# Predictions of a model fitted to DFT for real and hypothetical materials

ML-r2SCAN+D3 run on amorphous Sb4Si6Te90 (remark: a learned potential made the glass) finished: per-atom formation energy = 0.09 eV/atom
ML-HSE06 on a learned potential's paths run on Rh6WO12 [R-3], O migration by the vacancy mechanism, charge: -2, path: the easiest finished: diffusion energy barrier = 1.55 eV
ML-r2SCAN+rVV10 run on bilayer of GeO (remark: this method failed a lab check) finished: separation work = 0.439 J/m²
ML-r2SCAN with HSE06 band edges run on Zn2PN3 [Cc], point defect V_Zn, at the chemical potential limit most favorable to the defect (remark: further charges may be stable) finished: formation energy with the Fermi level at midgap = 2.92 eV
ML-r²SCAN run on a-Al2O3 with a crystalline W3FeN4 metal gate (remark: a learned potential made the glass) finished: unrelaxed work of adhesion = 1.37 J/m²
ML-r2SCAN+rVV10 run on MgSe(100)/HoN(100) (remark: this method failed a lab check) finished: interface separation energy = 0.62 J/m²
ML-r²SCAN run on intermetallic Ni4Zn5 (310) surface [I4/mmm] finished: surface energy per unit area = 1.64 J/m²
ML-HSE run on Ca2Zn2OF6 [Fd-3m] finished: high-frequency dielectric constant = 2.37
ML-r²SCAN run on Y12Mg3Be2Se2O21 [P21] finished: static k value = 17.0
ML-HSE run on lanthanum tin sulfide (La2SnS5) [Pbam], point defect I_S (remark: further charges may be stable) finished: (1+/0) level relative to the valence band maximum = 0.55 eV
ML-r²SCAN run on amorphous S16Se54Sn30 (remark: a learned potential made the glass) finished: εs = 14.4
ML-r²SCAN run on NaSbF6 [R-3] finished: high-frequency dielectric constant = 1.91
ML-r²SCAN run on SiGe(001) contacted by Er2Pt finished: interface energy per unit area = -0.29 J/m²
ML-r2SCAN+rVV10 run on GaLi4N2H4I3 [P-1] finished: conduction-band effective mass = 0.48 m_0
ML-r2SCAN+rVV10 run on NbC(100)/BaAg5(0001) (remark: this method failed a lab check) finished: interface separation energy = 1.53 J/m²
ML-r²SCAN run on hafnium pyrovanadate [R-3m] finished: K0 = 63 GPa